Machine-learning estimates, not calculations

Q: What does surrogate r2SCAN+rVV10 give for TmTl(111) [Pm-3m] deposited on TbMg(100) [Pm-3m]?
A: The work of separation W_sep is 2.38 J m-2.

Q: What does surrogate r2SCAN+rVV10 give for Al3Sc(111) on OsO2(110) (rutile structure) (remark: this method has passed no lab check, and failed one on pairs that react)?
A: The work of separation W_sep is 3.47 J m-2.

Q: What does surrogate r2SCAN+rVV10 give for CuAu(101)/Ti-terminated Ti₃SiC₂(0001) (312 MAX type) (remark: this method has passed no lab check, and failed one on pairs that react)?
A: The work of separation W_sep is 3.99 J m-2.

Task: estimate the surrogate r2SCAN+rVV10 result for Mo₂N(001) [I4₁/amd] deposited on Nb₂C(100) [Pnma].
Answer: work of separation W_sep 3.92 J m-2